About these data: all values are estimated by a machine-learned model of the named method and are neither calculated nor measured. Some random noise has been added.

Result for the Sc_Zn–Agᵢ pair in zinc-blende ZnSe, ML-predicted hybrid DFT (HSE06) level, binding energy (positive if they attract) (between neutral defects): about 0.80 eV.
The ML-predicted DFT (r2SCAN) number for the interface segregation energy (lowest-energy interface site minus semiconductor bulk site) of an extra Au atom between lattice sites at the plane of contact between ErAs and Ge (110) (remark: an idealized interface) is -3.5 eV.
For the Sc_i defect at the Ge (001) face beneath a layer of Mo (bcc) (remark: an idealized interface), the ML-predicted DFT (r2SCAN) best-site segregation energy is -2.26 eV.
Result for a layer of Ba (110) on a substrate of TaN-terminated Ta2N (10-11) with 7.8e14 atoms/cm² of Cl sandwiched between them (remark: this method has passed no lab check, and failed one on pairs that react), ML-predicted r2SCAN+rVV10 level, work of separation (relaxed separated slabs minus the joined interface, per unit area, with the impurity on its preferred side): 1.0 J/m^2.
The table lists the ML-predicted DFT (r2SCAN) interface segregation energy (lowest-energy interface site minus semiconductor bulk site) for SiO2 on Ge (001) with the In-on-Ge substitution at the interface (remark: an idealized interface; a learned potential made the glass) as -1.1 eV.
ML-predicted hybrid DFT (HSE06) predicts the binding energy (positive if they attract) (between neutral defects) for the complex formed by Au replacing Ga and a P-site vacancy in 3C-gallium phosphide to be 2.8 eV.
Within the ML-predicted DFT (r2SCAN) approximation, the work of separation (relaxed, with the impurity staying on whichever surface gives the lower energy) for TiN (001) on α-cristobalite-type SiO2 (001) with 4.2 atoms/nm² of P where the two meet (remark: not checked against measurements) takes the value about 0.97 J/m^2.
